Surrogate-model predictions

When a selenium substitutional on nitrogen next to a zinc substitutional on aluminum in w-aluminium nitride is calculated with ML-estimated HSE, the association energy (Se_N^• + Zn_Al^• -> (Se_N-Zn_Al)^••, positive = bound) is 1.6 eV.
We ran ML-HSE on a fluorine substitutional on oxygen next to the vanadium interstitial in ferroelectric orthorhombic hafnium dioxide and found that its association energy (neutral defects, positive = bound) is 1.09 eV.
We ran ML-r²SCAN on Br migration by the interstitial mechanism in GaP in F-43m (zinc-blende, charge -1) and found that its migration barrier is 0.92 eV.
When a sulfur substitutional on nitrogen next to the beryllium interstitial in wurtzite gallium mononitride is calculated with ML-predicted HSE, the association energy (neutral defects, positive = bound) is -0.38 eV.
We ran surrogate HSE on a silicon substitutional on calcium next to the chromium interstitial in CaF2 (calcium difluoride) in Fm-3m and found that its association energy (Si_Ca′′ + Cr_i′ -> (Si_Ca-Cr_i)′′′, positive = bound) is 1.9 eV.
When Ta migration by the interstitial mechanism in GaSb in F-43m (zinc-blende, charge +1) is calculated with estimated r²SCAN, the migration barrier is 1.33 eV.
When a manganese substitutional on aluminum next to the hydrogen interstitial in α-aluminium oxide in R-3c is calculated with ML-predicted HSE, the association energy (Mn_Al^× + H_i^• -> (Mn_Al-H_i)^•, positive = bound) is 0.36 eV.
We ran ML-predicted HSE on aluminum at a substitutional site next to the lithium interstitial in C (carbon) in Fd-3m and found that its association energy (Al_C^× + Li_i^• -> (Al_C-Li_i)^•, positive = bound) is 1.33 eV.